Q: What does ML-r²SCAN give for BClN₂Sr₂ in R3̄m?
A: The ion-clamped dielectric constant is 3.2.

Task: estimate the ML-r²SCAN result for CoMoZr in Fmmm.
Answer: shear modulus G 51 GPa

Task: estimate the ML-HSE06 with spin–orbit coupling result for the Si₁₋ₓGeₓ (x = 0.71875)–Si₁₋ₓSnₓ (x = 0.0625) heterointerface on Si₀.₂₅Ge₀.₇₅(001) (remark: this method failed a lab check).
Answer: conduction band offset ΔEc (positive if lower in the first layer) -0.5 eV

Q: What does ML-r²SCAN give for the (0001) surface plane of CaN₃Zr₂ in P3̄m1?
A: The workfunction is 3.2 eV.

Task: estimate the ML-r²SCAN result for Cu₃S₃Y in R3̄.
Answer: ion-clamped dielectric constant 9

Task: estimate the ML-r2SCAN with HSE06 band edges result for H-terminated diamond(001) covered by Cr₃Ge (remark: this method failed a lab check).
Answer: Schottky barrier height for electrons 4.9 eV

Task: estimate the ML-r2SCAN+rVV10 result for a film of cubic AlAs(110) on orthorhombic InBr(010) (remark: this method failed a lab check).
Answer: interface separation energy 0.5 J/m2

Task: estimate the ML-r2SCAN with HSE06's shift result for amorphous Hf47Zr37Ba16 oxynitride with 31% N (remark: a learned potential made the glass; this method failed a lab check).
Answer: estimated Tauc optical gap 3.5 eV